Neural-network predictions for real and hypothetical materials (not simulated directly):

According to ML-DFT (r2SCAN), RbSc6AgTe11 (Cmmm) has an atomization energy per atom of 4.0 eV/atom.

At the ML-r2SCAN+rVV10 level, Ag2RhSiSe5 (Pnma) shows an atomization energy per atom of 3.7 eV/atom.

At the ML-DFT (r2SCAN) level, TiRhAl (Cmcm) shows an atomization energy per atom of 5.4 eV/atom.

At the ML-DFT (r2SCAN) level, Ba2HfVZn5Ga9 (P4) shows an atomization energy per atom of 2.9 eV/atom.

According to ML-r2SCAN+rVV10, Cs2HgCl4 (C2/m) has an atomization energy per atom of 2.8 eV/atom.

According to ML-DFT (r2SCAN), Y2FePt3Sb4 (P-4m2) has an atomization energy per atom of 4.7 eV/atom.

At the ML-DFT (r2SCAN) level, ZnAu2Sn (P63/mmc) shows an atomization energy per atom of 3.0 eV/atom.

According to ML-DFT (r2SCAN), Sr3Ni4Ge4 (Immm) has an atomization energy per atom of 4.1 eV/atom.

According to ML-DFT (r2SCAN), BaSrAgGe3 (Fmmm) has an atomization energy per atom of 3.6 eV/atom.

According to ML-DFT (r2SCAN), CaLaPbVSe4 (Cmc21) has an atomization energy per atom of 4.5 eV/atom.

At the ML-DFT (r2SCAN) level, SnNb3GeSe4 (I4/mcm) shows an atomization energy per atom of 4.7 eV/atom.

According to ML-DFT (r2SCAN), Cr2VTa2O12 (Pbcn) has an atomization energy per atom of 6.2 eV/atom.

According to ML-DFT (r2SCAN), La2CoZn3 (Imma) has an atomization energy per atom of 3.0 eV/atom.

According to ML-r2SCAN+rVV10, Li8Cu3ZnGe4 (P-43m) has an atomization energy per atom of 3.1 eV/atom.

According to ML-DFT (r2SCAN), Gd2Ga14Fe3Co10 (P42nm) has an atomization energy per atom of 4.0 eV/atom.

According to ML-r2SCAN+rVV10, Pb4PtBO3N (Imm2) has an atomization energy per atom of 4.7 eV/atom.

At the ML-r2SCAN+rVV10 level, SrAl2Se4 (Cccm) shows an atomization energy per atom of 4.4 eV/atom.

According to ML-DFT (r2SCAN), MnNb2Ge (Cmcm) has an atomization energy per atom of 5.2 eV/atom.

According to ML-r2SCAN+rVV10, Cs4Hg3Cl10 (I4/mmm) has an atomization energy per atom of 2.7 eV/atom.

At the ML-DFT (r2SCAN) level, LuPtAl2 (Cmcm) shows an atomization energy per atom of 5.4 eV/atom.

According to ML-DFT (r2SCAN), NaNbY2O6 (Cmc21) has an atomization energy per atom of 6.5 eV/atom.

At the ML-r2SCAN+rVV10 level, Na7Mg3Os2Ta2O12F9 (P4/nmm) shows an atomization energy per atom of 5.3 eV/atom.

According to ML-DFT (r2SCAN), Y4AlCo4Se9S3 (R-3m) has an atomization energy per atom of 4.7 eV/atom.

According to ML-DFT (r2SCAN), Ga4SiNi2Ge2O13 (C2) has an atomization energy per atom of 5.1 eV/atom.